Estimates for ideal, clean interfaces

Q: What does estimated r2SCAN+rVV10 give for a CrB-type TaB(010)/chalcopyrite AgAlTe2(101) stack (remark: this method failed a lab check: work of separation)?
A: The work of separation is 2.61 J/m^2.

Task: estimate the estimated r2SCAN+rVV10 result for the interface between Al(001) and CeO2(111) (remark: this method failed a lab check: a work of adhesion's change between two substrates).
Answer: work of separation 1.82 J/m^2

Task: estimate the estimated r2SCAN+rVV10 result for Im-3m V(100) on Immm V3B4(112).
Answer: work of separation 4.71 J/m^2

Task: estimate the estimated r2SCAN+rVV10 result for a CsCl-type HoRh(110)/ζ-Fe2N-type W2C(010) stack.
Answer: work of separation 3.88 J/m^2

Q: What does estimated r2SCAN+rVV10 give for a CsCl-type YAg(110)/orthorhombic BaI2(100) stack (remark: this method failed a lab check: work of separation)?
A: The work of separation is 0.69 J/m^2.

Task: estimate the estimated r2SCAN+rVV10 result for a tetragonal Sn(110)/monoclinic HfTe3(001) stack.
Answer: work of separation 0.56 J/m^2

Task: estimate the estimated r2SCAN+rVV10 result for a fluorite-type PtIn2(111)/B2 NdHg(111) stack.
Answer: work of separation 2.1 J/m^2

Q: What does estimated r2SCAN+rVV10 give for an orthorhombic Y3Ge5(011)/L12 NbRh3(100) stack?
A: The work of separation is 4.19 J/m^2.